Surrogate-model predictions

surrogate r2SCAN gives Lu migration by the vacancy mechanism in SiC in P63mc (4H, on C's site, paired with a vacancy of C, charge +3) a migration barrier of 5.51 eV.
surrogate r2SCAN predicts that diffusing N interstitials in charge state 0 in Si in Fd-3m (diamond-cubic) has a migration enthalpy of 1 eV.
ML-HSE06 gives F on As's site next to Mg on Ga's site in zinc-blende GaAs a binding energy (positive if they attract) (Fermi level at the conduction band's bottom) of 1.04 eV.
estimated HSE06 predicts that Sr on B's site next to Zr on B's site in bulk hexagonal BN (remark: shallow levels aren't counted) has a +1/0 level, VBM-referenced of 1.7 eV.
ML-estimated HSE06 predicts that a complex of Mo on the Ga site and substitutional N on the O sublattice in β-Ga2O3 in C2/m has an energy released by the reaction Mo_Ga(+1) + N_O(0) → Mo_Ga–N_O(+1) of 0.98 eV.
surrogate HSE06 predicts that one As atom in place of a host S atom with the Al_W substitutional defect as its nearest neighbour in bulk 2H-WS2 (remark: shallow levels aren't counted) has a thermodynamic -1/-2 level above the valence band of 0.78 eV.
ML-predicted HSE06 predicts that C on O's site next to Se on O's site in polar orthorhombic HfO2 (remark: shallow levels aren't counted) has a 0/-2 transition level relative to the CBM (downward) of 2.4 eV.
ML-HSE06 predicts that diffusion of interstitial vanadium in carbon (C) in #227 (diamond-cubic, 2+ charge state) has a migration barrier of 2.36 eV.
estimated HSE06 gives a gold atom occupying a silicon site paired with substitutional sulfur on the germanium sublattice in SiGe, ordered as zinc blende (the real alloy is random) (remark: shallow levels aren't counted) a +1/0 charge-state transition energy above the VBM of 0.33 eV.
surrogate HSE06 gives Mn at a site normally held by Zr in the first coordination shell of the In_Zr substitutional defect in monoclinic ZrO2 (remark: shallow levels aren't counted) a transition level above valence band (+2/+1) of 0.34 eV.
ML-estimated HSE06 gives C on O's site next to Se on O's site in α-quartz SiO2 a binding energy (positive if they attract) (C_O(0) + Se_O(0) → C_O–Se_O(0)) of 1.01 eV.
ML-HSE06 predicts that Sb migration by the vacancy mechanism in SnO2 in P42/mnm (rutile, on Sn's site, paired with a vacancy of Sn, charge -3) has a migration energy of 3.04 eV.